ML estimates for possibly hypothetical materials (not simulated directly)

Task: estimate the ML-r2SCAN+rVV10 result for BaBe3Sn3Sb8O (Cmcm).
Answer: interband imaginary permittivity ε″ at 5 eV 7.65

Q: What does ML-r²SCAN give for RaSc2O2 (I4/mmm)?
A: The shear-wave speed c_s is 2.18 km/s.

Q: What does ML-r²SCAN give for Ba2 Fe1 In1 Mg3 O8 (R3m) (T = 300 K)?
A: The four-phonon share of heat-carrying phonon scattering in per cent is 9.2.

Task: estimate the ML-HSE06 result for Ca1 Ge1 O8 Ta2 (C2/c).
Answer: magnetization M 0.000 μB per atom